Estimates, from a fitted model

# ML-estimated band gap [eV]; ML-estimated Debye temperature [K]; ML-estimated average atomic volume [Å³ per atom]; ML-estimated energy of formation [eV/atom]; ML-estimated thermal conductivity [W/(cm K)]
P21/m Rb2Ca2Si8O19, 7.07 503 14.02 -3.2 0.0171
MgTi2(AsO5)2, 3.24 538 12.02 -2.4 0.0320
NiN3, 2.09 488 10.43 0.50 0.152
CsCdAs3SiO11, 4.52 363 14.97 -1.8 0.0194
TbAgS2, 2.24 235 22.3 -1.5 0.0098
PbSnCdSe4, 1.12 174 27.4 -0.50 0.0052
Fd-3m MnBi2O4, 2.15 244 16.09 -1.5 0.0201
Ag4.44Ba6Sn2.56S16, 2.12 228 25.2 -1.3 0.0060
Ge2TeS, 0.85 201 24.0 -0.24 0.0102
Sn2O2F3, 3.58 288 14.04 -2.2 0.0236
Pb0.9Sr0.1MoO3, 0.99 348 13.31 -1.8 0.0228
Zr0.92Ti0.08S3, 1.85 302 20.4 -1.6 0.0416
HgNa2SnS4, 2.37 177 26.1 -0.79 0.0129
MgCr1.2Rh0.8O4, 2.28 535 10.55 -2.2 0.070
SrHf0.95Ti0.05O3, 5.24 482 13.47 -3.7 0.0427
F-43m Zn0.96Cu0.04S, 3.28 335 19.66 -1.0 0.096
GePdSe3, 1.59 177 24.1 -0.37 0.0453
KCdP, 1.05 259 26.1 -0.48 0.0348
K2LiVS4, 2.19 225 25.3 -1.3 0.0133
ZnCu2NiO4, 1.63 392 10.22 -1.1 0.0459
Ba2MgSe3, 3.11 215 30.6 -2.0 0.0122
BaCu0.6Mg0.4F4, 3.70 313 14.11 -3.4 0.0153
Mn0.55Mg0.45O, 4.25 658 10.23 -2.5 0.081
BiCrTe2S, 0.10 179 26.1 -0.38 0.0088
Sr2YbSbO6, 3.53 426 13.71 -3.0 0.0323
MgGa2Te3Se, 2.01 204 29.6 -0.69 0.0181
Ga0.9Rh0.1N, 2.70 577 11.55 -0.60 0.216
Pr2O2CN2, 4.05 291 15.76 -2.3 0.0439
Cd0.926Al0.066Se0.0605Te0.9475, 1.57 163 32.8 -0.52 0.0192
Pnma SrPtO3, 1.80 360 12.41 -1.8 0.0492
Zn0.9Mg0.1Bi2O6, 1.71 364 12.77 -1.1 0.077
RbCuSiSe3, 2.10 187 26.7 -0.8 0.0070